Estimates, from a fitted model

GaMnNd₃Se₇ [P6₃] -> ML-estimated in-plane lattice constant: 10.79 ångströms
Au₂SiYb₂ [P4₂/mnm] -> ML-estimated in-plane lattice constant: 8.75 ångströms
Ce₂GeSSi₂ [P6₃/mmc] -> ML-estimated in-plane lattice constant: 5.094 ångströms
As₃Ca₂Cu₄ [P6̄2m] -> ML-estimated in-plane lattice constant: 5.551 ångströms
SmSiAu2 [Fm-3m] -> ML-estimated in-plane lattice constant: 6.95 ångströms
EuSn2 [P63/mmc] -> ML-estimated in-plane lattice constant: 4.579 ångströms